All values below are estimates from a machine-learned model of what the named method would give, not calculations or measurements. Some random noise has been added.

The value we adopt for the ML-r2SCAN+rVV10 relaxed film-substrate work of separation of the interface between CoAl(110) and B-terminated ScB2(0001) (aluminium diboride structure) containing 1.3e15 atoms/cm² of B (remark: this method has passed no lab check, and failed one on pairs that react) is about 3.0 J/m².
ML-r²SCAN puts the relaxed adhesion energy (work per area to split the interface, minimized over which surface keeps the impurity) for the interface between Mg(0001) and YOF(0001) (rhombohedral oxyfluoride structure) containing Mg impurities at 5.8e14 cm⁻² (remark: not checked against measurements) at 0.6 J/m².
The ML-r2SCAN+rVV10 functional places the separation energy per unit area (after relaxation, impurity kept on the side that minimizes the energy) for In(101) deposited over N at 3.5 atoms per nm² on TiSi-terminated Ti5Si3(0001) (Mn5Si3 structure) (remark: this method has passed no lab check, and failed one on pairs that react) at 1.4 J/m².
For reference, the ML-r2SCAN+rVV10 relaxed work of separation for an interface holding O at a coverage of 1/4 ML between TiN(001) and NbB(010) (CrB structure) (remark: this method has passed no lab check, and failed one on pairs that react) is 1.56 J/m².
The interfacial work of separation (both surfaces relaxed, impurity retained by the one that binds it more strongly) for CuAu(101)/TaC(001) (rock salt structure) with 1/3 ML of Zr between film and substrate (remark: this method has passed no lab check, and failed one on pairs that react), according to ML-r2SCAN+rVV10, is about 2.7 J/m².
